Surrogate-model predictions

A defect pair of Al-site Ge and As-site S in aluminum arsenide (AlAs) was studied in ML-predicted HSE06 (remark: shallow levels aren't counted), where its (0/+) defect level above the top of the valence band equals 1.57 eV.